Machine-learning estimates, not calculations

Within ML-HSE, La on Ge's site next to Si on O's site in rutile GeO2 [P42/mnm] is found to have a binding energy (positive if they attract) (La_Ge(-1) + Si_O(+4) → La_Ge–Si_O(+3)) of 3.03 eV.